Rough figures, taken from calculations and perturbed at random.

The value we adopt for the approximate r2SCAN meta-GGA association energy (C_O (q = -2) + H_i (q = +1) ⇌ (C_O-H_i) (q = -1), positive means attraction) of a complex of a H interstitial and a C atom occupying an O lattice site in baddeleyite (ZrO2) is 1.58 eV.
If you need the association energy (As_C (q = +1) + Ge_C (q = 0) ⇌ (As_C-Ge_C) (q = +1), positive means attraction) for a complex of a substitutional Ge atom and a substitutional As atom in cubic diamond (C), approximate HSE06 hybrid DFT gives -2.1 eV.
The approximate HSE06 hybrid DFT value of the trap depth Ec − Et (2−/3−) for a complex of a Zr vacancy and a W atom occupying a Hf lattice site in HfZrO4 (Pc, compositionally ordered alloy) (remark: a level of W_Hf–v_Zr may be missing) is 1.72 eV.
The table lists the approximate r²SCAN+rVV10 with HSE06 band edges Ec(BP) - Ec(NiF2) for BP(110) on NiF2(100) as -1.29 eV.
Approximate HSE06 hybrid DFT metastable trap depth Ec − Et (−/2−) for a complex of a Lu atom occupying a Hf lattice site and an In atom occupying a Hf lattice site in monoclinic HfO2: about 4.6 eV.
Turning to interstitial Ni diffusion in YF3 (Pnma, orthorhombic, q = +2, unpaired electrons: 2), the approximate r2SCAN meta-GGA upper-bound estimate of the three-dimensional migration energy barrier amounts to 2.3 eV.
In the case of Ca on Zr's site next to La on Zr's site in monoclinic ZrO2 (P21/c) (remark: the host may rearrange around Ca_Zr–La_Zr(0); the host may rearrange around Ca_Zr(0)), the association energy (neutral pair from neutral constituents, positive means attraction) from approximate HSE06 hybrid DFT is about 0.43 eV.
